compound, symmetry, system, functional, remark, result
CsTlGeS3, P31m, -, ML-DFT-HSE06, -, optical dielectric constant 4.74
"Zn0.25Mg0.75S0.1875Se0.8125/ZnSeTe (12.5% Te) heterojunction, (001) orientation, at the in-plane lattice constant of InP", -, -, ML-HSE06 + SOC, this method failed a lab check, conduction band discontinuity ΔEc (positive if higher in ZnSe0.875Te0.125) -0.32 eV
Pb2YInS5, Cmc21, -, ML-r²SCAN+rVV10, -, shear modulus μ 21.4 GPa
a-SiO2/a-HfO2 heterostructure with a ternary oxide interlayer of 75 cation% Li and 25 cation% Bi, -, -, ML-DFT-r2SCAN, a learned potential made the glass; this method failed a lab check; the HfO2 is largely crystalline, Vt shift -1.014 V
Y11Si10, I4/mmm, (001) surface, ML-DFT-r2SCAN, -, surface energy σ 1.20 J/m2
Ca16Se7GaO24F16, "P-1, no. 2", -, ML-r²SCAN+U, -, predicted band-gap energy 1.96 eV
"CaZr0.25Sn0.75O3/SrTiO3 heterojunction, (001) orientation, at the in-plane lattice constant of KNbO3", -, -, an ML model of a dielectric-dependent hybrid + SOC, this method failed a lab check, conduction band discontinuity ΔEc (positive if higher in SrTiO3) -1.21 eV
SrSb2F12, "P-1, no. 2", "N-on-Sb substitution (N_Sb), in the growth regime where the defect forms most readily", ML-r²SCAN+rVV10 with HSE06 band edges, further charges may be stable, formation energy ΔEf with the Fermi level at the center of the bandgap 5.14 eV
MgSi2Se5, "P-1, no. 2", -, ML-DFT-HSE06, -, optical dielectric constant 5.33
"β-Al0.5In0.25Ga1.25O3/β-(Al0.625Ga0.375)2O3 heterojunction, (−201) orientation, at the in-plane lattice constant of β-Ga2O3", -, -, an ML model of a dielectric-dependent hybrid + SOC, this method failed a lab check, conduction band discontinuity ΔEc (positive if higher in β-Al1.25Ga0.75O3) 0.74 eV
Cl in Ti at 600 K, -, -, ML-DFT-r2SCAN, -, ΔG_seg at grain boundaries -0.38 eV
K7BaMo8O24, "Pm-3m, no. 221", "neutral O vacancy (V_O), O-rich conditions", ML-DFT-r2SCAN, -, formation enthalpy 5.52 eV
CaS2O3·6H2O, "P-1, no. 2", -, ML-DFT-r2SCAN, without LO-TO splitting, highest optical phonon frequency at Γ 3666 cm-1
ScPdCuGa, "F-43m, no. 216", "neutral Pd vacancy (V_Pd), Pd-rich conditions", ML-DFT-r2SCAN, -, formation enthalpy 1.43 eV
"Ba0.5Pb0.5Ti0.75Ge0.25O3/Ba0.5Sr0.5TiO3 heterojunction, (001) orientation, at the in-plane lattice constant of Ca0.5Pb0.5HfO3", -, -, an ML model of a dielectric-dependent hybrid + SOC, this method failed a lab check, conduction band discontinuity ΔEc (positive if higher in Ba0.5Sr0.5TiO3) 0.06 eV
a-Bi21.8Y8.6Ta6B1.1O62.4, -, -, ML-r²SCAN+rVV10, a learned potential made the glass, elastic modulus 60 GPa
BaTiSiO5, "C2/c, no. 15", "Pt-on-Si substitution (Pt_Si), in the growth regime where the defect forms most readily", ML-r²SCAN with HSE06 band edges, further charges may be stable, formation energy ΔEf with the Fermi level at the center of the bandgap 1.89 eV
LaGdCuTiO6, "Pc, no. 7", -, ML-r²SCAN+U, without LO-TO splitting, highest optical phonon frequency at Γ 722 cm-1
cubic AcH2(110)/monoclinic CaTiSiO5(100) interface, -, -, ML-r²SCAN+rVV10, this method failed a lab check, ideal work of separation (W_sep) 1.24 J/m2
W host with Sn solute at T = 800 K, -, -, ML-DFT-r2SCAN, -, ΔG_seg at grain boundaries -1.52 eV
Na2B5C2N3 (100), "C2/c, no. 15", -, ML-DFT-r2SCAN, -, E_vac − E_VBM 1.74 eV
Ge5Te4O (100), "Imm2, no. 44", from the bulk band edges, ML-r²SCAN+rVV10, -, E_vac − E_VBM 4.36 eV
MgSnIrF8, R-3, at 300 K, ML-r²SCAN+U, -, lattice thermal conductivity κl in the absence of isotopic disorder 2.29 W/m·K
"KNbO3/PbSn0.75Ti0.25O3 heterojunction, (001) orientation, at the in-plane lattice constant of KTaO3", -, -, an ML model of a dielectric-dependent hybrid + SOC, this method failed a lab check, conduction band discontinuity ΔEc (positive if higher in PbSn0.75Ti0.25O3) 1.05 eV
I41/a HfGeO4(001) on Fm-3m Be2C(111), -, -, ML-r²SCAN+rVV10, this method failed a lab check, ideal work of separation (W_sep) 0.97 J/m2
Cr4GeP7, P-1, (223) surface, ML-DFT-r2SCAN, -, vacuum work function 4.90 eV
Sr0.5Pb0.5SnO3/Ca0.5Pb0.5SnO3 on Ba0.5Pb0.5TiO3(001), -, -, an ML model of a dielectric-dependent hybrid + SOC, this method failed a lab check, valence band discontinuity ΔEv (positive if higher in Sr0.5Pb0.5SnO3) -0.20 eV
Ba2Mn2As2O, P63/mmc, -, ML-r²SCAN+rVV10, -, predicted band-gap energy 0.97 eV
As2TeSe2, R-3m, -, ML-DFT-PBEsol, -, bulk modulus 40.1 GPa
rhombohedral Bi2Te3(0001)/trigonal Sc2C(0001) interface, -, -, ML-r²SCAN+rVV10, this method failed a lab check, ideal work of separation (W_sep) 2.03 J/m2
ErPdGa5, "Fm-3m, no. 225", -, ML-DFT-r2SCAN, -, heat of formation -0.51 eV per atom
RuAl(110) on LiGaO2(010) (β-NaFeO2 structure), -, -, ML-r²SCAN+rVV10 with HSE06 band edges, -, Ec − EF at the interface 1.39 eV